Estimated by a model fitted to DFT

Formula  Method  Remark  W_sep [J m⁻²]
tetragonal Ni2B(101)/tetragonal YSi2(101) stack  ML-r2SCAN+rVV10  -  3.84
Fm-3m Au(111) on Pm-3m ErMg(100)  ML-r2SCAN+rVV10  -  3.39
trigonal La2O3(01-11)/rhombohedral NaInSe2(01-12) stack  ML-r2SCAN+rVV10  -  0.79
Pm-3m Sr3SnO(100) on Fm-3m Pt(110)  ML-r2SCAN+rVV10  -  3.43
monoclinic NbSb2(001)/c-BN(110) stack  ML-r2SCAN+rVV10  this method failed a lab check: work of separation  1.87
orthorhombic Cu2SnTe3(010)/1T'-MoTe2(001) stack  ML-r2SCAN+rVV10  -  0.26
cubic ScS(100)/cubic ScSb(100) stack  ML-r2SCAN+rVV10  -  0.62
fcc Al(100)/orthorhombic ScGe(001) stack  ML-r2SCAN+rVV10  -  1.73